compound, space group, method, "lattice contribution to the thermal conductivity at 300 K (directional average, single isotope per element, r2SCAN + BTE) [W/(m K)]"
MgCr2Se4, C2/m, ML-DFT-r2SCAN, 6